Crystal & Space group & Case & Functional & Remark & Defect formation energy with EF halfway between the VBM and CBM [eV] \\
\hline
platinum disulphide & P3̄m1, trigonal & selenium substituting for sulfur, at the allowed chemical potentials that minimize its formation energy & ML-r2SCAN+rVV10 with HSE06 band edges & further charges may be stable & 0.04 \\